Note: every value here is a machine-learned estimate of the named method's result; none was calculated or measured. Some random noise has been added.

The estimated hybrid DFT (HSE06) result for the Eb (neutral defects, positive if bound) of the (Hf_i–Pd_i) defect complex in ordered Hf0.5Zr0.5O2 (Pc, No. 7, an ordered alloy) is 1.17 eV.
The estimated hybrid DFT (HSE06) number for the attachment energy (one extra neutral interstitial joining a neutral cluster, positive if bound) of an interstitial Ni atom held at a monovacancy with two S substituted in its first shell in diamond cubic Si is 2.29 eV.
Turning to the Au(001)/TiN(001) interface after the addition of 10.0 atoms of Cl per square nanometre (remark: not checked against measurements), the estimated DFT (r2SCAN) interfacial work of separation (both surfaces relaxed, impurity retained by the one that binds it more strongly) amounts to about 0.3 J/m^2.
Next is the Co_i-Na_Ge complex in rutile germanium dioxide, where estimated hybrid DFT (HSE06) puts the pair binding energy (positive if bound) for neutral pair from neutral constituents at 6.25 eV.
As for the complex formed when an extra Nb atom between lattice sites joins the S3V complex in diamond cubic Si (Fd-3m), the sequential binding energy (energy with which the preformed neutral cluster holds one further neutral interstitial) with estimated hybrid DFT (HSE06) comes out at 1.5 eV.
The estimated DFT (r2SCAN) value of the dopant segregation energy (best interface site relative to the semiconductor interior, negative if the interface is preferred) for the ZrGe2 (C49)/SiGe(001) heterointerface hosting a single Pd interstitial (remark: an idealized interface) is about -1.5 eV.
The estimated hybrid DFT (HSE06) interstitial binding energy (relative to the existing neutral cluster and a distant neutral interstitial, positive if bound) for the complex formed when one B atom in an interstitial position joins the dopant-decorated vacancy P3V in Si (silicon) is about 4.8 eV.
Result for an interstitial F atom placed at the Zn (hcp)-on-Ge(001) interface (remark: an idealized interface), estimated DFT (r2SCAN) level, best-site segregation energy: -1.0 eV.
We report the estimated r2SCAN+rVV10 work of separation (relaxed separated slabs minus the joined interface, per unit area, with the impurity on its preferred side) for Al(001) deposited over 4.2 atoms/nm² of Cl on C49-structured TiSi2(001) (remark: this method has passed no lab check, and failed one on pairs that react) as 0.78 J/m^2.
We report the estimated hybrid DFT (HSE06) E_b for neutral defects (energy cost of separating the pair) for the Zr_i-Zr_Si complex in sinoite (Si2N2O) as 1.30 eV.
